{"compound": "Ca2Ga3Ge", "space_group": "Cm", "method": "ML-DFT (r2SCAN)", "ΔH_f [eV per atom]": -0.54}
{"compound": "Rb3Fe2HfTe6", "space_group": "C2/m", "method": "ML-r2SCAN+rVV10", "ΔH_f [eV per atom]": -0.78}
{"compound": "LiAg40Cu15", "space_group": "P1", "method": "ML-DFT (r2SCAN)", "ΔH_f [eV per atom]": 0.06}
{"compound": "MnZn5Fe5Ru8", "space_group": "Cm", "method": "ML-DFT (r2SCAN)", "ΔH_f [eV per atom]": -0.01}